Surrogate-model predictions

estimated r²SCAN+rVV10 predicts that Pm-3m LaB6(111) on Fm-3m PbS(100) (remark: this method failed a lab check: work of separation) has a work of separation of 0.7 J/m².
estimated r²SCAN+rVV10 gives tetragonal BaNb$_7$O$_9$ (001)/cubic BN (110) (remark: this method failed a lab check: work of separation) a work of separation of 1.1 J/m².
estimated r²SCAN+rVV10 predicts that cubic YPt$_2$ (100)/cubic K (100) has a work of separation of 1.3 J/m².
estimated r²SCAN+rVV10 gives cubic Cu (100)/cubic Au (110) a work of separation of 2.8 J/m².